Machine-learning estimates, not calculations

Q: What does estimated r2SCAN+rVV10 give for Fm-3m SrS(100) on Ibam Ba2ZnAs2(010)?
A: The work per unit area to separate the interface into two free surfaces is 0.44 J/m².

Q: What does estimated r2SCAN+rVV10 give for cubic LiTl (111)/tetragonal Mo5Si3 (101)?
A: The work per unit area to separate the interface into two free surfaces is 2.06 J/m².